Output of a DFT surrogate for possibly hypothetical materials (not first-principles results).

Calculations on tetragonal PtPd3Sr2Si4 (P-4m2, tetragonal) with ML-DFT-r2SCAN yield an Im ε_inter at ħω = 1.25 eV of 25.6.
With ML-DFT-r2SCAN, we obtain for orthorhombic W2ZnAg4Mg2 (Pmn21, orthorhombic) an Im ε_inter at ħω = 1.25 eV of 33.0.
With ML-DFT-r2SCAN, we obtain for tetragonal NiMgTe2B (P4/mmm, tetragonal) an Im ε_inter at ħω = 1.25 eV of 8.0.
Calculations on Ta3Bi (Pm-3n) with ML-DFT-r2SCAN yield an Im ε_inter at ħω = 1.25 eV of 32.8.
Calculations on orthorhombic Pd2NiTi (Cmcm, orthorhombic) with ML-DFT-r2SCAN yield an Im ε_inter at ħω = 1.25 eV of 41.6.
With ML-DFT-r2SCAN, we obtain for Ti2CuAu6 (C2/m) an Im ε_inter at ħω = 1.25 eV of 26.0.
Calculations on hexagonal Ga2Ir3Y (P6/mmm, hexagonal) with ML-DFT-r2SCAN yield an Im ε_inter at ħω = 1.25 eV of 26.8.
Calculations on cubic W4AlN8 (F-43m, cubic) with ML-DFT-r2SCAN yield an Im ε_inter at ħω = 1.25 eV of 2.68.
With ML-DFT-r2SCAN, we obtain for rhombohedral BiRh4Sc3 (R-3m, rhombohedral) an Im ε_inter at ħω = 1.25 eV of 25.5.
With ML-DFT-r2SCAN, we obtain for Si4Co3Cu (I4/mmm) an Im ε_inter at ħω = 1.25 eV of 24.0.
Calculations on HfZrCu2Ni2 (Cmcm) with ML-DFT-r2SCAN yield an Im ε_inter at ħω = 1.25 eV of 28.4.
With ML-DFT-r2SCAN, we obtain for CaGaSn2Al (Imm2) an Im ε_inter at ħω = 1.25 eV of 20.5.
With ML-DFT-r2SCAN, we obtain for Ga3Ru3AsSn2 (P-62m) an Im ε_inter at ħω = 1.25 eV of 21.5.
With ML-DFT-r2SCAN, we obtain for rhombohedral Ag4Zn9Mg8Hf3Y4 (R-3m, rhombohedral) an Im ε_inter at ħω = 1.25 eV of 30.3.
With ML-DFT-r2SCAN, we obtain for tetragonal Cu3Ni5Sb2Pd11 (I4/mmm, tetragonal) an Im ε_inter at ħω = 1.25 eV of 36.5.
Calculations on orthorhombic Fe5Pd6Sr (Cmmm, orthorhombic) with ML-DFT-r2SCAN yield an Im ε_inter at ħω = 1.25 eV of 27.1.